Rough figures, taken from calculations and perturbed at random.

According to approximate DFT (r2SCAN), the migration barrier for 3D percolation for lanthanum hopping between interstitial positions in zinc sulphide (ZnS) (F-43m, zinc-blende, q=+3) equals about 1.16 eV.
The E(solute at interface) − E(solute in bulk Si0.25Ge0.75) for Bi in place of Ge or Si at the interface of Ge on Si0.25Ge0.75(001) (1.59×10¹⁴ per cm²) (remark: the alloy is an ordered stand-in), according to approximate DFT (r2SCAN), is about 0.00 eV.
The short answer is that the approximate PBE0 (2+/+) charge transition level above the VBM for Ti on Hf's site next to a vacancy of O in HfSiO4 (I41/amd) is about 3.8 eV.
We report the approximate PBE0 (−/3−) charge transition level above the VBM for a magnesium-on-hafnium substitution neighboring copper at an interstitial site in m-hafnia as 5.52 eV.
Here the (0/2−) charge transition level above the VBM for a strontium-on-hafnium substitution in HZO (HfZrO4) (Pc, ordered mixed crystal) is given by approximate PBE0 as 1.33 eV.
The approximate HSE06+SOC conduction band offset (InAs0.3125P0.6875 relative to In0.25Ga0.75As) for In0.25Ga0.75As/InAs0.3125P0.6875 on InP(110) is about 0.4 eV.
Evaluating the complex binding energy (positive if bound) for Fermi level at the host's own trapped hole's level for an aluminum-on-titanium substitution neighboring a missing strontium atom in antiferrodistortive STO (remark: sensitive to the host's soft mode; the perfect host can distort, which the reference lacks; the host may rearrange around Al_Ti–v_Sr(0); the host may rearrange around v_Sr(0)) with approximate hybrid DFT (HSE06) gives about 0.51 eV.
For the interface between AuCu and silicon(001) (remark: this method failed its lab check), the hole injection barrier expected from approximate r2SCAN with HSE06 band edges is about 0.3 eV.
